Surrogate-model predictions

Crystal & Theory & Remark & Work of separation (WoS) [J m⁻²] \\
\hline
film of cubic Cu (110) on rhombohedral AgScO$_2$ (0001) & ML-estimated r²SCAN+rVV10 & this method failed a lab check: work of separation & 2.31 \\
film of cubic YP (100) on W (100) [Im$\bar{3}$m] & ML-estimated r²SCAN+rVV10 & - & 2.78 \\
film of tetragonal CuAl$_2$ (110) on tetragonal Hf$_2$Ge (101) & ML-estimated r²SCAN+rVV10 & - & 2.9 \\
film of hexagonal Hf$_5$Ge$_3$ (10$\bar{1}$1) on cubic Li$_2$Te (111) & ML-estimated r²SCAN+rVV10 & this method failed a lab check: work of separation & 1.02 \\
film of hexagonal LaZn$_5$ (10$\bar{1}$0) on hexagonal Ti$_2$AlN (0001) & ML-estimated r²SCAN+rVV10 & - & 3.65 \\
P42/mnm V8N(100) on Pm-3m TiRe(100) & ML-estimated r²SCAN+rVV10 & - & 6.29 \\
film of cubic ScAs (100) on cubic ScNi$_2$ (100) & ML-estimated r²SCAN+rVV10 & - & 2.21 \\
P-6m2 TaN(10-10) on I-42m Cu2CdGeTe4(110) & ML-estimated r²SCAN+rVV10 & this method failed a lab check: work of separation & 0.74 \\
Pnma Ca2Sn(100) on I41/a ZrGeO4(001) & ML-estimated r²SCAN+rVV10 & - & 1.17 \\
film of hexagonal YCu$_5$ (0001) on cubic Ni (110) & ML-estimated r²SCAN+rVV10 & - & 3.97 \\
film of cubic TmTl (111) on hexagonal TaSi$_2$ (10$\bar{1}$0) & ML-estimated r²SCAN+rVV10 & - & 2.8 \\
I41md TaAs(001) on I-42d CuInSe2(110) & ML-estimated r²SCAN+rVV10 & this method failed a lab check: work of separation & 2.14 \\